| compound | symmetry | method | localized surface plasmon resonance quality factor −ε$_{1}$/ε$_{2}$ at 633 nm |
|---|---|---|---|
| Pd$_{2}$Cu$_{2}$As | C2/c, #15 | ML-r2SCAN | 0.23 |